Surrogate-model predictions

* Pm-3m Ti3AlC (110) grown on F-43m CdSe (110): estimated r²SCAN+rVV10 (remark: this method failed a lab check: work of separation) work of separation (WoS) 2.65 J/m^2